Estimated by a model fitted to DFT

When Be in place of one B atom next to Hf substituting for B in cubic BN is calculated with ML-HSE06, the charge-neutral pair binding energy is 5.86 eV.